Estimated by a model fitted to DFT

{"formula": "P6_3/mmc Hf2S(10-12) deposited on Fm-3m PbTe(100)", "xc": "ML-r2SCAN+rVV10", "remark": "this method failed a lab check: work of separation", "work of interfacial separation [J m⁻²]": 2.17}